Machine-learning estimates, not calculations

## R-3m MoB2(10-14) on Fm-3m InTe(111)
surrogate r2SCAN+rVV10 results
work of separation W_sep: 1.48 J m-2